triclinic C12H10Dy2O16 [P-1], point defect N_O | ML-HSE06 (remark: further charges may be stable; 4f levels left out) | transition level above valence band (0/-1): 2.92 eV
Be4GeSiSe4 [R3m], Ge vacancy | ML-HSE06 (remark: further charges may be stable) | transition level above valence band (0/-1): 1.01 eV
rhombohedral Rb2K2ZnAs2 [R-3m] | ML-r2SCAN+rVV10 | mean electron mass: 0.276 electron masses
monoclinic SrSb2Cl10 [Cc] | ML-HSE06 | predicted band gap: 2.64 eV
monoclinic La2Ge2S7 [P21/c] | ML-r2SCAN | energy of formation: -1.37 eV per atom
monoclinic Y4PNS2 [P2/m], point defect V_N^×, N-rich regime | ML-r2SCAN | defect formation energy: 4.29 eV
tetragonal Mg3Pt2Au [P4/mmm] | ML-r2SCAN | plasma frequency: 7.00 eV
amorphous Ge11Si17Te46Se26 | ML-HSE06 (remark: a learned potential made the glass) | predicted gap without tail states: 1.70 eV
CeNbO4 [C2/c], Ce migration by the vacancy mechanism, charge: 3, path: the easiest | ML-r2SCAN on a learned potential's paths | migration barrier: 2.39 eV
Zn (0001) bonded to thortveitite-type Y2Si2O7 (111) | ML-r2SCAN+rVV10 with HSE06 band edges | electron barrier: 2.44 eV
cubic Th7HfN8H8 [F-43m], point defect V_N^×, N-rich regime | ML-r2SCAN | defect formation energy: 3.80 eV
tetragonal Pr2Pd2O5 [P42/m] | ML-r2SCAN | energy of formation: -2.34 eV per atom
monoclinic HgGa2O4 [P2/c] | ML-HSE06 | electronic permittivity: 4.28
rhombohedral CaFe8SnMo3O24 [R3], at T = 300 K | ML-r2SCAN+U | isotopically pure lattice thermal conductivity: 2.26 W/(m K)
orthorhombic Li4ZnSi [Amm2] | ML-PBEsol | bulk modulus: 35.2 GPa
amorphous Y56Zr22Hf22 oxide | ML-r2SCAN (remark: a learned potential made the glass) | static dielectric constant: 20.2
Er3Si5/AlSb (001) stack | ML-r2SCAN | interface energy: 0.37 J/m²
monoclinic niobium pentoxide [C2/c], point defect W_Nb | ML-HSE06 (remark: further charges may be stable) | transition level above valence band (+1/0): 3.55 eV
orthorhombic Sc3LaSn3 (001) [Pmmn] | ML-RPBE | adsorption energy of N by RPBE: -0.74 eV
orthorhombic AlO2H (100)/HfO2 (010) [Pbca] heterointerface | ML-r2SCAN+rVV10 with HSE06 band edges | valence offset (film less substrate): -0.28 eV
monoclinic C13SbN2H11Br2 [Cm] | ML-r2SCAN+rVV10 | hole mass: 4.8 m_e
triclinic SrBe2As2 [P-1], point defect V_As | ML-DD-RSH-CAM (remark: further charges may be stable) | transition level above valence band (+1/0): 1.29 eV
triclinic Ni6VO4(NO4)3 [P1] | ML-PBE0 | predicted band gap: 4.20 eV
V3Sn on amorphous Al2O3 | ML-r2SCAN (remark: a learned potential made the glass; this method failed a lab check) | effective work function: 4.17 eV
interface of Ga0.5625In0.4375As with Al0.3125Ga0.6875As0.75Sb0.25 grown on InP(001) | ML-HSE06+SOC (remark: this method failed a lab check) | hole barrier from the first layer into the second: -0.13 eV
hexagonal indium monosulfide [P63/mmc] | ML-r2SCAN+rVV10 | shear modulus: 16.5 GPa
monoclinic mercury sulfide [P21/m], point defect Hg_S | ML-r2SCAN with HSE06 band edges (remark: further charges may be stable) | transition level above valence band (+1/0): 1.18 eV
interface of Ga0.375In0.625As with MgSe grown on InP(001) | ML-HSE06+SOC (remark: this method failed a lab check) | electron barrier from the first layer into the second: 1.12 eV
monolayer BiOBr on Al(111) | ML-r2SCAN+rVV10 | unrelaxed work of separation: 0.29 J/m²
trigonal Ni2Mn2Sb2O9 (01-13) [P-3c1] | ML-r2SCAN+U | surface energy: 1.19 J/m²
orthorhombic lead metasilicate [Pbam], lead diffusion via vacancies, ion charge: 2, path: the easiest | ML-HSE06 on a learned potential's paths | migration barrier: 1.65 eV
tetragonal O2Pt4CuP3 [P-4m2] | ML-r2SCAN | plasma frequency: 3.79 eV